ML-r2SCAN gives a (10-11)-oriented Al2EuGe2 surface [P-3m1, trigonal] a work function of 3.1 eV. ML-r2SCAN predicts that Co12Zn13Be3K2Po4 [Cmme, orthorhombic] has a shear modulus of 23 GPa. ML-r2SCAN predicts that amorphous Ti77Sc23 oxide (remark: a learned potential made the glass) has a static dielectric constant of 29. ML-r2SCAN predicts that a dilute W impurity in elemental silver [I41/amd, tetragonal] has a heat of solution from its element of 3.4 eV. ML-r2SCAN gives a neutral Zr vacancy in Zr2Mo4Ga5 [Ibam] (Zr-rich) a formation energy of 2.9 eV. ML-r2SCAN gives a (112)-oriented Nb2LaNaO7 surface [I-4m2, tetragonal] a surface energy of 0.9 J/m². an ML model of the study of adsorption in HSE06 (starting from r2SCAN's structures) gives the (02-21) surface of Ti15Co3Si2NiIr [R3m] an adsorption energy of OH by HSE06 of -2.5 eV. ML-HSE06 with spin–orbit coupling predicts that the In0.375Ga0.625As0.0625Sb0.9375/In0.6875Al0.0625Ga0.25As heterojunction grown on In0.125Al0.875Sb(001) (remark: this method failed a lab check) has a hole barrier from the first layer into the second of 0.4 eV. ML-r2SCAN+rVV10 predicts that a C40 NbGe2(10-10)/ferroelectric orthorhombic HfO2(100) stack (remark: this method failed a lab check) has a work of separation of 1.6 J/m². ML-HSE06 predicts that LaAgTiO4 [I-42m] has an estimated band gap of 3.2 eV. ML-r2SCAN+rVV10 gives a (211)-oriented PrRbTe4 surface [P4/nbm, tetragonal] (remark: 4f levels left out) an ionization energy of 4.2 eV. ML-r2SCAN predicts that Cd4NiO5 [I-4, tetragonal] has a formation energy of -1.1 eV per atom. ML-r2SCAN with HSE06 band edges predicts that the lithium interstitial in copper indium oxide [R-3m, rhombohedral] (in the growth that favours it most) (remark: further charges may be stable) has a formation energy with Fermi level in mid gap of 1.3 eV. ML-r2SCAN+U predicts that Mg2Sr3Se5 [Immm, orthorhombic] has a bulk modulus of 49 GPa. ML-r2SCAN+rVV10 gives Mg(0001) on MgCO3(10−14) (calcite structure) (remark: this method failed a lab check) a work of separation of 0.4 J/m². ML-r2SCAN gives VNb12Bi3O36 [P1, triclinic] a hole mass of 32 m_e.